## BaMnAlF₇ (No. 15)
ML-HSE06 hybrid DFT results
ε∞: 2.24

## LaAlI6 (P-1)
ML-r2SCAN+rVV10 results
formation energy per atom: -1.23 eV/atom

## Cs7NaSi8 (Pa-3)
ML-r2SCAN meta-GGA results
estimated band gap Eg: 1.90 eV

## diamond(001) covered by Sc₃Si₅
ML-r2SCAN meta-GGA results
γ_int: 3.42 J/m2

## Al₅RhW₃O₁₈ (No. 71), temperature: 300
ML-r2SCAN meta-GGA results
direction-averaged phonon thermal conductivity of the isotopically pure crystal at 300 K from the Boltzmann transport equation with r2SCAN: 15.0 W/(m·K)

## barium orthogermanate (Ba₂GeO₄) (No. 62), H dopant on an O site (H_O), in the growth limit that most favours this defect
ML-r2SCAN with HSE06 band edges results
remark: further charges may be stable
energy of defect formation with the Fermi level at the gap centre: 0.84 eV

## largely disordered Hf₃Mo/a-Al₂O₃ interface
ML-r2SCAN meta-GGA results
remark: a learned potential made the glass; this method failed a lab check
effective work function: 3.61 eV

## Hf₃Ni₃Bi₄ (No. 220)
ML-r2SCAN meta-GGA results
formation energy per atom: -0.25 eV/atom

## Sb₃W/a-SiO₂ interface
ML-r2SCAN meta-GGA results
remark: a learned potential made the glass; this method failed a lab check
effective work function: 4.45 eV

## GaSb(110) covered by Au
ML-r2SCAN meta-GGA results
γ_int: 0.38 J/m2

## Ca₅(TeO₃)₄Br₂ (No. 15)
ML-r2SCAN+U+rVV10 results
rigidity modulus: 20.1 GPa

## GaBN₂ (No. 6), evaluated at temperature T = 300 K
ML-r2SCAN meta-GGA results
isotope-pure lattice thermal conductivity (LTC): 82 W/(m·K)